Machine-learning estimates, not calculations

When P6₃/mmc Tm(101̄1)/I4/mmm MoSi₂(001) is calculated with estimated r2SCAN+rVV10, the interfacial work of separation is 3.81 J m⁻².

We ran estimated r2SCAN+rVV10 on the Ni₂Si(101)–Ce(001) interface (remark: this method has passed no lab check, and failed one on pairs that react) and found that its interfacial work of separation is 3.54 J m⁻².

When Pm-3m Ni3Si(100) on P4mm BaTiO3(100) is calculated with estimated r2SCAN+rVV10 (remark: this method failed a lab check: work of separation), the interfacial work of separation is 2.49 J m⁻².

We ran estimated r2SCAN+rVV10 on Fm3̄m Cs₂SnCl₆(110)/P2₁/m HfSe₃(101̄) and found that its interfacial work of separation is 0.26 J m⁻².

When P2₁/c MoO₂(010)/R3̄c GaF₃(0001) is calculated with estimated r2SCAN+rVV10 (remark: this method failed a lab check: work of separation), the interfacial work of separation is 1.58 J m⁻².

When I4/mmm In(001)/P2₁2₁2 Pd₇Se₄(110) is calculated with estimated r2SCAN+rVV10, the interfacial work of separation is 2.15 J m⁻².

We ran estimated r2SCAN+rVV10 on P-3m1 SrMg2N2(0001) on R-3m NaScO2(0001) and found that its interfacial work of separation is 0.55 J m⁻².

We ran estimated r2SCAN+rVV10 on Pm-3m FeNi3(111) on R-3c InF3(0001) (remark: this method failed a lab check: work of separation) and found that its interfacial work of separation is 1.05 J m⁻².